According to ML-r²SCAN, Nb5Ru4O4 [I4/m] has a plasma energy of 2.61 eV. According to ML-r²SCAN, Cu2Au6Zn [Imm2] has a plasma energy of 7.14 eV. According to ML-r²SCAN, LaFe4P12 [Im-3] has a plasma energy of 1.45 eV. According to ML-r²SCAN, TiTaSnC [P63mc] has a plasma energy of 5.05 eV. According to ML-r²SCAN, Zr4ZnPt3Au4 [Immm] has a plasma energy of 3.44 eV. According to ML-r²SCAN, MgNiSn2 [Cmcm] has a plasma energy of 4.94 eV. According to ML-r²SCAN, from the Fermi surface, Sc2V5Ga4 [C2/m] has a mean plasma energy ħω_p of 1.74 eV. According to ML-r²SCAN, NbZnGe [P63/mmc] has a plasma energy of 3.83 eV. According to ML-r²SCAN, ordered HfTa7In3.5Ga0.5C4 [P3m1] has a plasma energy of 3.58 eV. According to ML-r²SCAN, Y5ScGa3AgMo [P3m1] has a plasma energy of 2.00 eV. According to ML-r²SCAN, La2Pd4GaP3 [P-4m2] has a plasma energy of 3.92 eV. According to ML-r²SCAN, La4Cu3Si [P3m1] has a plasma energy of 2.19 eV. At the ML-r²SCAN+rVV10 level, FePt2F2 [Cmmm] shows a plasma energy of 4.60 eV. At the ML-r²SCAN level, Mn2PoSe4 [P2/m] shows a plasma energy of 2.89 eV. At the ML-r²SCAN level, Ti5Bi6As4Pd40 [Immm] shows a plasma energy of 2.54 eV. According to ML-r²SCAN, YGa2Si3Ni4Pd [P2/m] has a plasma energy of 4.44 eV.